A fitted model's guesses for real and hypothetical materials (not calculations)

ML-r²SCAN run on amorphous Al50Ti31Hf19 oxide (remark: a learned potential made the glass) finished: static dielectric constant = 15.8
ML-r²SCAN run on non-crystalline Ti0.55Ta0.33Nb0.12O2.23 (remark: a learned potential made the glass) finished: static dielectric constant = 25.4
ML-r²SCAN run on amorphous B48H33N19 at 2.288 g/cm³ (remark: a learned potential made the glass) finished: static dielectric constant = 8.3
ML-r²SCAN run on amorphous Si72N11Al10B7 oxynitride with 20% N (remark: a learned potential made the glass) finished: static dielectric constant = 5.27
ML-r²SCAN run on non-crystalline In5Si21Te48Se26 (at.%) (remark: a learned potential made the glass) finished: static dielectric constant = 12.0
ML-r²SCAN run on amorphous Zr56Sc44 oxide (remark: a learned potential made the glass) finished: static dielectric constant = 22.8
ML-r²SCAN run on amorphous Sb27Ti7Se50Te16 (remark: a learned potential made the glass) finished: static dielectric constant = 29.9
ML-r²SCAN run on amorphous Si65C30H5 at 2.535 g/cm³ (remark: a learned potential made the glass) finished: static dielectric constant = 15.8
ML-r²SCAN run on non-crystalline (SiO2)0.718(Y2O3)0.105(GeO2)0.177 (remark: a learned potential made the glass) finished: static dielectric constant = 6.36
ML-r²SCAN run on non-crystalline Si0.5Al0.4Sr0.1O0.83N0.58 (remark: a learned potential made the glass) finished: static dielectric constant = 8.5
ML-r²SCAN run on non-crystalline (SnO2)0.528(P2O5)0.227(SiO2)0.172(ZnO)0.074 (remark: a learned potential made the glass) finished: static dielectric constant = 8.3
ML-r²SCAN run on non-crystalline (In2O3)0.923(TiO2)0.077 (remark: a learned potential made the glass) finished: static dielectric constant = 16.6
ML-r²SCAN run on non-crystalline (GeO2)0.684(Sc2O3)0.237(La2O3)0.079 (remark: a learned potential made the glass) finished: static dielectric constant = 13.5
ML-r²SCAN run on amorphous Al80B20 oxynitride with 38% N (remark: a learned potential made the glass) finished: static dielectric constant = 8.4
ML-r²SCAN run on non-crystalline (HfO2)0.796(Ta2O5)0.077(ZrO2)0.099(La2O3)0.028 (remark: a learned potential made the glass) finished: static dielectric constant = 20.1
ML-r²SCAN run on non-crystalline W69Ge23Se8 (at.%) (remark: a learned potential made the glass) finished: static dielectric constant = 18.1
ML-r²SCAN run on non-crystalline ZnO–In2O3–Ga2O3 (89.5 mol% ZnO, 5.5 mol% In2O3, 5 mol% Ga2O3) (remark: a learned potential made the glass) finished: static dielectric constant = 12.6
ML-r²SCAN run on non-crystalline Ge23Sb21Se56 (at.%) (remark: a learned potential made the glass) finished: static dielectric constant = 19.5
ML-r²SCAN run on non-crystalline (SiO2)0.658(Al2O3)0.221(B2O3)0.081(P2O5)0.04 (remark: a learned potential made the glass) finished: static dielectric constant = 4.62
ML-r²SCAN run on non-crystalline (Al2O3)0.71(P2O5)0.159(SiO2)0.131 (remark: a learned potential made the glass) finished: static dielectric constant = 6.87
ML-r²SCAN run on amorphous Si96P4 oxide (remark: a learned potential made the glass) finished: static dielectric constant = 3.80
ML-r²SCAN run on non-crystalline (In2O3)0.724(MgO)0.276 (remark: a learned potential made the glass) finished: static dielectric constant = 15.2
ML-r²SCAN run on non-crystalline Ga62H38 (at.%, mass density 2.102 g cm⁻³) (remark: a learned potential made the glass) finished: static dielectric constant = 16.9
ML-r²SCAN run on non-crystalline (HfO2)0.71(CaO)0.29 (remark: a learned potential made the glass) finished: static dielectric constant = 17.1
ML-r²SCAN run on non-crystalline (Ta2O5)0.425(Sc2O3)0.242(ZrO2)0.333 (remark: a learned potential made the glass) finished: static dielectric constant = 20.5
ML-r²SCAN run on amorphous Ir80K20 oxide (remark: a learned potential made the glass) finished: static dielectric constant = 12.7
ML-r²SCAN run on amorphous Zr91Ni9 oxynitride with 50% N (remark: a learned potential made the glass) finished: static dielectric constant = 29.0
ML-r²SCAN run on non-crystalline (HfO2)0.75(SiO2)0.156(Al2O3)0.042(ZrO2)0.052 (remark: a learned potential made the glass) finished: static dielectric constant = 15.6
ML-r²SCAN run on amorphous Hf38Sb30Zr26Ta6 oxide (remark: a learned potential made the glass) finished: static dielectric constant = 17.6
ML-r²SCAN run on non-crystalline In2O3–Ga2O3–SnO2 (70.2 mol% In2O3, 22.1 mol% Ga2O3, 7.7 mol% SnO2) (remark: a learned potential made the glass) finished: static dielectric constant = 15.2
ML-r²SCAN run on amorphous Al79Co7Ca8B6 oxide (remark: a learned potential made the glass) finished: static dielectric constant = 8.8
ML-r²SCAN run on non-crystalline (Al2O3)0.905(SiO2)0.095 (remark: a learned potential made the glass) finished: static dielectric constant = 8.3